Q: What does ML-r2SCAN+rVV10 with HSE06 band edges give for cubic osmium monosilicide (110) deposited on cubic gallium phosphide (110)?
A: The valence band offset Ev(film) − Ev(substrate) is 1.02 eV.

Task: estimate the ML-r2SCAN+U result for tetragonal BaU2O7 in I-42d.
Answer: K0 86 GPa

Task: estimate the ML-r2SCAN+rVV10 result for monoclinic ZrNbS4 in C2/m.
Answer: shear modulus 28.3 GPa

Q: What does ML-HSE06 + spin-orbit coupling give for In0.3125Ga0.6875Sb/In0.0625Al0.1875Ga0.75Sb on In0.4375Al0.5625Sb(001) (remark: this method failed a lab check)?
A: The conduction band offset Ec(second layer) − Ec(first layer) is 0.22 eV.

Q: What does ML-HSE06 give for rhombohedral GeSc2Te4 (10-110) in R-3m (from the bulk band edges)?
A: The ionization potential is 5.19 eV.

Q: What does ML-HSE06 + spin-orbit coupling give for the InGaSb (In content 6.25%)/gallium antimonide interface, strained to GaSb (001) (remark: this method failed a lab check)?
A: The conduction band offset Ec(second layer) − Ec(first layer) is 0.07 eV.

Q: What does ML-r²SCAN give for monoclinic Rb2Re3S6 in C2/c?
A: The εs is 9.7.

Q: What does ML-r2SCAN+rVV10 give for a rhombohedral Bi3Se4(0001)/cubic germanium(110) stack, lattice match 2 (remark: this method failed a lab check)?
A: The work of separation is 0.89 J m-2.